Crystal; Functional; Remark; Predicted Tauc bandgap Eg [eV]
a-Si36.1Al4.9O17.7N41.3; ML-r²SCAN with HSE06's shift; "a learned potential made the glass; this method failed a lab check"; 4.91
amorphous Co32Mg26As24Sn18 oxide; ML-r²SCAN with HSE06's shift; "a learned potential made the glass; this method failed a lab check"; 3.64
amorphous Ta73Hf15Nb6Si6 oxide; ML-r²SCAN with HSE06's shift; "a learned potential made the glass; this method failed a lab check"; 4.64
a-Ge21.3Al9.4Zr4.2O65.1; ML-r²SCAN with HSE06's shift; "a learned potential made the glass; this method failed a lab check"; 4.84
a-Bi37.2Sn2.4O60.5; ML-r²SCAN with HSE06's shift; "a learned potential made the glass; this method failed a lab check"; 2.96
a-Si25.8B10.2Ba4.9O33.7N25.4; ML-r²SCAN with HSE06's shift; "a learned potential made the glass; this method failed a lab check"; 5.03
a-B26.7Al8.6Si3.9O60.8; ML-r²SCAN with HSE06's shift; "a learned potential made the glass; this method failed a lab check"; 7.40
amorphous Hf77Si23 oxynitride with 54% N; ML-r²SCAN with HSE06's shift; "a learned potential made the glass; this method failed a lab check"; 3.44
a-La21.6Al20O50.2N8.2; ML-r²SCAN with HSE06's shift; "a learned potential made the glass; this method failed a lab check"; 4.17
amorphous Hf oxynitride with 76% N; ML-r²SCAN with HSE06's shift; "a learned potential made the glass; this method failed a lab check"; 2.86
amorphous Sb46Se54; ML-r²SCAN with HSE06's shift; "a learned potential made the glass; this method failed a lab check"; 1.07
a-Mg34.1Al17.6O24.2N24.2; ML-r²SCAN with HSE06's shift; "a learned potential made the glass; this method failed a lab check"; 3.15
amorphous Zn88Y12 oxynitride with 23% N; ML-r²SCAN with HSE06's shift; "a learned potential made the glass; this method failed a lab check"; 2.19
amorphous aluminum-germanium-silicon-tellurium (26 at.% Al, 26 at.% Ge, 7 at.% Si and 41 at.% Te); ML-r²SCAN with HSE06's shift; "a learned potential made the glass; this method failed a lab check"; 0.97
a-Hf19.8La12.4Zr3.2O64.6; ML-r²SCAN with HSE06's shift; "a learned potential made the glass; this method failed a lab check"; 5.40
amorphous indium-germanium-arsenic-tellurium (15 at.% In, 7 at.% Ge, 17 at.% As and 61 at.% Te); ML-r²SCAN with HSE06's shift; "a learned potential made the glass; this method failed a lab check"; 0.73
amorphous Fe71Zr19P10 oxide; ML-r²SCAN with HSE06's shift; "a learned potential made the glass; this method failed a lab check"; 4.11
amorphous Zr56Hf44 oxynitride with 64% N; ML-r²SCAN with HSE06's shift; "a learned potential made the glass; this method failed a lab check"; 2.85
a-Ga33.7Pb7.9O58.4; ML-r²SCAN with HSE06's shift; "a learned potential made the glass; this method failed a lab check"; 3.43
amorphous germanium-silicon-sulfur (15 at.% Ge, 30 at.% Si and 55 at.% S); ML-r²SCAN with HSE06's shift; "a learned potential made the glass; this method failed a lab check"; 1.95
amorphous Al69Ti23Si8 oxide; ML-r²SCAN with HSE06's shift; "a learned potential made the glass; this method failed a lab check"; 4.38
a-Si₀.₈₁Bi₀.₁₉O₀.₃₂N₁.₀₆; ML-r²SCAN with HSE06's shift; "a learned potential made the glass; this method failed a lab check"; 3.51
a-Al21.5Ta13.2O65.3; ML-r²SCAN with HSE06's shift; "a learned potential made the glass; this method failed a lab check"; 4.95
a-Hf14.7Ta14.4La2.2O68.7; ML-r²SCAN with HSE06's shift; "a learned potential made the glass; this method failed a lab check"; 4.89